Rough figures, taken from calculations and perturbed at random

compound  symmetry  system  method  reaction energy gain for Si_Sc(-1) + H_i(-1) → Si_Sc–H_i(-2) [eV]
cubic Sc2O3  Ia-3  Si atom occupying a Sc site next to an extra, interstitial H atom  approximate HSE06  -0.7